Estimates, from a fitted model

ML-estimated bandgap [eV]:
CsHoTe2 = 2.38
Tb4Ge3S6O6 = 3.31
Cr0.95Mn0.05Pb2O5 = 2.10
KSb0.2As0.8P2S6 = 2.74
Ba4GaAgS0.08Te5.92 = 1.48
triclinic Sr3B6H2Se13 [P-1] = 2.77
K2Rh2GeS6 = 1.58
tetragonal HgAg2Br4 [I-4] = 2.67
Bi5IS7 = 1.12
Rb6LuLiS5 = 3.14
cubic InSb0.57As0.43 [F-43m] = 0.12
RbIn5Se12Cd4 = 1.70
Ge0.3Lu2O7Si1.7 = 6.70
Bi2Te1.44S1.56 = 0.24
BaCu2SnTe4 = 0.85
H4SeO5 = 5.52
Mn0.94Sm0.06O2 = 1.14
La0.1Mg1.07Ga1.84O4 = 5.22
Na2K0.85Cu0.15As = 1.06
Cs0.9K0.1PbGeO3F = 3.99
LaNaGeSe4 = 2.38
Eu0.8Yb0.2BiW2O9 = 3.72
Tl0.88In0.8Sn0.12Se2 = 1.74
indium(III) chloride (InCl3) = 5.10
Na3La6Hf3AsS18 = 1.93
Sn0.8Ge0.2Se2 = 1.64
Na1.32Li0.75YAg0.928Cl6 = 4.73
In0.92Ni0.08TaO4 = 4.57
TlSbSe3 = 1.07
SrB4S7 = 3.86
Al0.78Ga0.22N = 5.27
Tl4PbSn3I12 = 1.76